amorphous Si58Al31Ca11 oxynitride with 33% N; ML-r2SCAN+rVV10 (remark: a learned potential made the glass); modulus of elasticity in tension: 133 GPa